Machine-learning estimates, not calculations

We ran ML-predicted r2SCAN+rVV10 on Ti-ended TiB2(0001) covered by Ir(111) (remark: this method has passed no lab check, and failed one on pairs that react) and found that its work of separation (WoS) is 6.51 J m-2.
We ran ML-predicted r2SCAN+rVV10 on the TiC(100) [Fm-3m]/ZnGeP2(110) [I-42d] interface (remark: this method failed a lab check: work of separation) and found that its work of interfacial separation is 1.09 J m-2.
We ran ML-predicted r2SCAN+rVV10 on the YB4(001) [P4/mbm]/W(100) [Pm-3n] interface and found that its work of interfacial separation is 5.28 J m-2.
We ran ML-predicted r2SCAN+rVV10 on the YNi2(111) [Fd-3m]/ThS2(001) [Pnma] interface (remark: this method failed a lab check: work of separation) and found that its work of interfacial separation is 2.2 J m-2.